Approximate values: calculated results with some random noise added.

Modelling C in place of Ge or Si at the interface of Si on Si0.75Ge0.25(001) (1.66×10¹⁴ per cm²) (remark: the alloy is an ordered stand-in) with approximate HSE06, one finds that the impurity segregation energy (interface minus bulk Si$_{0.75}$Ge$_{0.25}$) is -0.02 eV.
For the impurity segregation energy (interface minus bulk GaAs) for Mn in place of Al or Ga at the interface of Al0.5Ga0.5As on GaAs(001) (1.56×10¹⁴ per cm²), the approximate r2SCAN value is 0.02 eV.
In the case of phosphorus substituted for arsenic at the interface of Al$_{0.5}$Ga$_{0.5}$As grown on GaAs(001) (areal density 1.56 × 10¹⁴ cm⁻²), the impurity segregation energy (interface minus bulk GaAs) from approximate HSE06 is about 0.0 eV.
If approximate r2SCAN is used for an interfacial Sc impurity occupying the Al, Ga or In site in the In$_{0.5}$Al$_{0.5}$P-on-In$_{0.5}$Ga$_{0.5}$P(001) heterostructure (areal density 0.78 × 10¹⁴ cm⁻²), the resulting impurity segregation energy (interface minus bulk In$_{0.5}$Ga$_{0.5}$P) is about 0.01 eV.
Entry for an interstitial copper atom at the interface of In$_{0.5}$Al$_{0.5}$As grown on (001)-oriented InP (areal density 0.72 × 10¹⁴ cm⁻²): approximate r2SCAN impurity segregation energy (interface minus bulk InP) = about -0.02 eV.
Note that the approximate r2SCAN dopant segregation energy (interface minus Si bulk) for Tl in place of Si at the interface of GaP on Si(001) (0.84×10¹⁴ per cm²) is -0.8 eV.
[approximate r2SCAN] The impurity segregation energy (interface minus bulk In$_{0.25}$Ga$_{0.75}$As) for selenium substituted for arsenic at the interface of In$_{0.25}$Ga$_{0.75}$As grown on GaAs(001) (areal density 0.78 × 10¹⁴ cm⁻²) is about 0.13 eV.
Next is the Si$_{0.5}$Ge$_{0.5}$/Si(111) heterojunction with Sn on an interfacial Ge or Si site (areal density 1.95 × 10¹⁴ cm⁻²) (remark: the alloy is an ordered stand-in), where approximate HSE06 puts the dopant segregation energy (interface minus Si bulk) at -0.07 eV.
The predicted impurity segregation energy (interface minus bulk Si$_{0.5}$Ge$_{0.5}$) for the Si$_{0.5}$Ge$_{0.5}$/Si(111) heterojunction with Zn on an interfacial Ge or Si site (areal density 1.95 × 10¹⁴ cm⁻²) (remark: the alloy is an ordered stand-in), using approximate r2SCAN, is about 0.02 eV.
The entry for interstitial Br at the Ge/Si(111) interface (areal density 1.95 × 10¹⁴ cm⁻²) (remark: another sort of site lies lower) records the approximate HSE06 dopant segregation energy (interface minus Si bulk) as -0.4 eV.
For reference, the approximate HSE06 impurity segregation energy (interface minus bulk GaN) for In in place of Al or Ga at the interface of Al0.25Ga0.75N on GaN(0001) (2.85×10¹⁴ per cm²) is about 0.0 eV.
Here the dopant segregation energy (interface minus Ge bulk) for Ge on (001)-oriented Si$_{0.25}$Ge$_{0.75}$ with Ga occupying Ge or Si lattice sites at the interface (areal density 1.59 × 10¹⁴ cm⁻²) (remark: the alloy is an ordered stand-in) is given by approximate HSE06 as 0.09 eV.
Approximate r2SCAN predicts the dopant segregation energy (interface minus Ge bulk) for substitutional Sn on Ge or Si sites at the Si$_{0.5}$Ge$_{0.5}$/Ge(001) interface (areal density 1.55 × 10¹⁴ cm⁻²) (remark: the alloy is an ordered stand-in) to be about -0.03 eV.
